Learned estimates of DFT results for known or invented materials (not calculations).

formula & symmetry & case & functional & remark & result \\
\hline
Mg2Rh3Zn & Cmmm & - & ML-r2SCAN & - & formation energy per atom -0.46 eV per atom \\
Hf3Ti2Bi4 & C2/m & - & ML-r2SCAN & - & predicted E$_g$ 0.00 eV \\
C$_8$H$_{24}$Cl$_6$N$_2$Re & Fm-3m, No. 225 & - & ML-HSE06 & - & predicted E$_g$ 3.44 eV \\
ullmannite (nickel antimony sulfide) & - & - & ML-r2SCAN & - & orientation-averaged linear expansion coefficient α(300 K) 11.7 10⁻⁶/K \\
amorphous Zr$_{0.6}$La$_{0.4}$O$_{1.8}$/WS$_2$ monolayer interface & - & - & ML-r²SCAN with hybrid band edges & a learned potential made the glass; this method failed a lab check & conduction band offset (Zr$_{0.6}$La$_{0.4}$O$_{1.8}$ relative to WS$_2$) 2.66 eV \\
BiW2Se3SBr2Cl & P1 & N on Se's site & an ML model of the study of a defect (r²SCAN+rVV10, against HSE06's band edges) & further charges may be stable & mid-gap defect formation energy in the most favourable chemical-potential limit 1.61 eV \\
a-Fe$_{0.45}$Co$_{0.35}$B$_{0.07}$P$_{0.13}$ & - & - & ML-r2SCAN & a learned potential made the glass & ΔE$_{form}$ -0.07 eV per atom \\
Hf6TaNbGaGe14As & Imm2 & - & ML-r2SCAN & - & rigidity modulus 87 GPa \\
non-crystalline 85.4GeO2-4.3Ta2O5-3.8La2O3-6.5ZrO2 (mol%) & - & - & ML-r²SCAN+rVV10 & a learned potential made the glass & elastic modulus 58 GPa \\
PrNiBi$_2$ intermetallic & P4/nmm, No. 129 & - & ML-PBEsol & 4f levels left out & predicted E$_g$ 0.00 eV \\
Ti$_3$Ni in contact with amorphous SiO$_2$ & - & - & ML-r2SCAN & a learned potential made the glass; this method failed a lab check & gate electrode EWF 3.74 eV \\
TlClO$_2$·3H$_2$O & P-1, No. 2 & - & ML-r²SCAN+rVV10 & - & rigidity modulus 8.2 GPa \\
In$_{0.3125}$Al$_{0.6875}$P/GaAs heterostructure, pseudomorphic on AlAs$_{0.875}$P$_{0.125}$(001) & - & - & ML-HSE06 + spin-orbit coupling & this method failed a lab check & valence band offset of In$_{0.3125}$Al$_{0.6875}$P with respect to GaAs -0.83 eV \\
TiFeH3 & R-3 & (0001) surface & an ML model of the study of adsorption in HSE06+D4 (starting from r²SCAN's structures) & - & ΔE$_{ads}$(OH) at the HSE06-D4 level -0.38 eV \\
CuSc$_2$SeO$_6$ & P4$_2$/mnm, No. 136 & - & ML-r²SCAN+rVV10 & - & formation energy per atom -2.21 eV per atom \\
Zr$_3$CoZn intermetallic & P4mm, No. 99 & - & ML-r2SCAN & - & K$_0$ 111 GPa \\
melt-quenched amorphous HfYAlO$_x$N$_y$ (Hf:Y:Al = 57:28:15, O:N = 73:27) & - & - & ML-r²SCAN+rVV10 & a learned potential made the glass & elastic modulus 141 GPa \\
Cr$_2$(PO$_4$)$_3$ & P4/mbm, No. 127 & - & ML-r²SCAN+U & - & formation energy per atom -2.15 eV per atom \\
magnesium vanadium nitride Mg$_2$VN$_3$ & Cmc2$_1$, No. 36 & Ni-on-vanadium substitution (Ni$_{V}$) & ML-DD-RSH-CAM & further charges may be stable & (0/+1) defect level above the top of the valence band 0.83 eV \\
ternary skutterudite Co$_2$Ge$_3$Se$_3$ & - & neutral Co vacancy (VCo), cobalt chemical potential at its upper limit & ML-r2SCAN & - & ΔE$_f$ 2.64 eV \\
Li2YCuP2 & P3m1 & - & ML-r²SCAN+rVV10 & - & orientation-averaged linear expansion coefficient α(300 K) 16.1 10⁻⁶/K \\
beryllium mercury tin phosphide BeHgSn$_2$P$_4$ & I-4, No. 82 & - & ML-TASK & - & predicted E$_g$ 1.36 eV \\
nickel silver oxide Ni$_5$AgO$_6$ & C2/m, No. 12 & (20-1) facet & ML-r2SCAN & - & surface energy γ 0.97 J m⁻² \\
rhodium oxide RhO$_4$ & P2$_1$/c, No. 14 & - & ML-HSE06 & - & predicted E$_g$ 0.42 eV \\
β-Al$_{1.25}$In$_{0.5}$Ga$_{0.25}$O$_3$/β-Al$_{1.5}$In$_{0.5}$O$_3$ heterostructure, pseudomorphic on β-Al$_{1.25}$In$_{0.25}$Ga$_{0.5}$O$_3$(−201) & - & - & an ML model of a dielectric-dependent hybrid + spin-orbit coupling & this method failed a lab check & valence band offset of β-Al$_{1.25}$In$_{0.5}$Ga$_{0.25}$O$_3$ with respect to β-Al$_{1.5}$In$_{0.5}$O$_3$ 0.16 eV \\
Na/Cd$_2$SeTe (110) metal-semiconductor junction & - & - & ML-r2SCAN & - & interface energy -2.61 J m⁻² \\
MoSSe monolayer (S side down) in contact with HfSiS & - & - & ML-r²SCAN+rVV10 with HSE06 band edges & this method failed a lab check & barrier height Φ$_{Bn}$ 0.48 eV \\
melt-quenched amorphous Zn$_{0.52}$In$_{0.23}$Sn$_{0.2}$Zr$_{0.05}$O$_{1.365}$ & - & - & ML-r²SCAN+rVV10 & a learned potential made the glass & density (d) 6.21 g/cm³ \\
iridium yttrium sulfide Ir$_3$YS$_4$ & P-43m, No. 215 & - & ML-r²SCAN+rVV10 & - & rigidity modulus 21.3 GPa \\
zirconium titanium tungsten sulfide ZrTiWS$_7$ & Cmc2$_1$, No. 36 & (100) facet & ML-r²SCAN+rVV10 & - & surface energy γ 0.19 J m⁻² \\
ordered Ga$_{0.5}$Al$_{0.5}$N & P3m1, No. 156 & P-on-N substitution (PN), Δμ at the growth limit of lowest defect ΔH$_f$ & ML-r²SCAN with HSE06 band edges & further charges may be stable & defect formation energy at mid-gap 2.72 eV \\
a-Mo$_{0.77}$Cu$_{0.16}$Hf$_{0.07}$ & - & - & ML-r2SCAN & a learned potential made the glass & density (d) 10.21 g/cm³ \\